Approximate values from a learned model for known or invented materials (not first-principles results)

Cd4MnSe5 in R3m, at 300 K
functional: ML-DFT-r2SCAN
isotopically pure lattice thermal conductivity: 5 W/(m K)

Ba2TeBr2 in P-3m1
functional: ML-r2SCAN+rVV10
mean lattice thermal conductivity with one isotope of each element at 300 K by the Boltzmann equation in r2SCAN: 2.0 W/(m K)

Sr9Ca5Mn8Si2H2O34 in P-1, at 300 K
functional: ML-r2SCAN+U
isotopically pure lattice thermal conductivity: 2.4 W/(m K)

K8Nb9Al9O32 in P-6m2, evaluated at temperature T = 300 K
functional: ML-DFT-r2SCAN
isotopically pure lattice thermal conductivity: 11 W/(m K)

AgCu2SbS4 in Ama2, temperature: 300
functional: ML-DFT-r2SCAN
mean lattice thermal conductivity with one isotope of each element at 300 K by the Boltzmann equation in r2SCAN: 1.3 W/(m K)

InCuSnGeP4 in P-1, at 300 K
functional: ML-r2SCAN+rVV10
isotopically pure lattice thermal conductivity: 17 W/(m K)

LiYTeSe in P3m1
functional: ML-DFT-r2SCAN
mean lattice thermal conductivity with one isotope of each element at 300 K by the Boltzmann equation in r2SCAN: 7 W/(m K)

Al3Ga5Fe2O15 in Pnna, at 300 K
functional: ML-DFT-r2SCAN
isotopically pure lattice thermal conductivity: 9 W/(m K)